Estimates, from a fitted model

Columns: ML-estimated linear thermal expansion coefficient [10⁻⁶ K⁻¹]; ML-estimated bulk modulus [GPa]; ML-estimated thermal conductivity [W/(m K)]
BaFeGe₂O₆ 10, 89, 2.3
HO₂V (Pmn2₁, orthorhombic) 14, 137, 7.2
indium oxide InO₂ (P6/mmm, hexagonal) 9, 185, 10
erbium molybdenum oxide Er₂Mo₅O₁₃ (P1̄, triclinic) 7.4, 164, 3.9
Ca9Al7Ga3N16 9, 129, 3.9
Nd2Ge2O7 8, 133, 2.2
Rh0.82Re0.18 7.4, 291, 80
Hf-Sc compound Hf₀.₉Sc₀.₁ 7.1, 99, 17
La3AlSe3S3 13, 65, 1.2
ClCr₄O₁₉Sb₃Te₃ 9, 66, 2.9
EuCrGe₀.₉₇Si₀.₀₃O₅ 6.1, 154, 4.7
Ge₂Li₃S₁₃Sc₅ 11, 58, 2.1
H₄Si 33, 3.52, 6.9
Sc₀.₉Gd₀.₁BO₃ 4.5, 166, 10
Zr-Cu compound ZrCu₂ 12, 123, 22
cesium rubidium chloride Cs₀.₉₅Rb₀.₀₅Cl 48, 18.0, 0.75
lanthanum strontium iron oxide La₂.₉₆Sr₀.₀₄FeO₆ 9, 127, 2.8
SrCH₂ 16, 36.8, 4.3
Na6Tl4Ge4O13 16, 48.0, 1.4
As₄H₄ 28, 11.7, 3.9
N₉Nd₅Si₃ 8, 143, 3.0
Ag0.1Cu0.9 (Fm-3m) 16, 138, 290
gallium arsenide Ga₆As (R3̄m, rhombohedral) 15, 55, 18
Sc₀.₇Yb₀.₃BO₃ (R3̄c, rhombohedral) 4.4, 156, 8